# Properties predicted by machine learning for possibly hypothetical materials (not calculations)

We ran ML-r2SCAN with HSE06 band edges on S on As's site in B6As in R-3m (remark: further charges may be stable) and found that its (+/0) thermodynamic transition level above the valence band edge is 2.0 eV.
We ran ML-DFT (r2SCAN) on the Al3Co–ZrO2 interface (remark: a learned potential made the glass) and found that its unrelaxed Wad is 1.9 J/m².